ML-r2SCAN predicts that monoclinic NaScHfSe4 (space group P2_1/m, #11) has a heat of formation with spin-orbit effects included of -1.68 eV/atom.

ML-r2SCAN gives monoclinic YCu2ScS4 (space group P2/m, #10) a predicted rate of change of the minimum vertical gap with the natural logarithm of volume of 1.04 eV.

ML-r2SCAN gives monoclinic Sc4Cr42SbP14S10 (space group P2_1/c, #14) a small-sphere absorption in water over the 400–700 nm range of 13.7 μm²/μm³.

ML-r2SCAN gives monoclinic ordered BaPd3Sn0.5Si0.5 (space group C2/m, #12) a small-sphere absorption in water over the 700–1350 nm range of 7.38 μm²/μm³.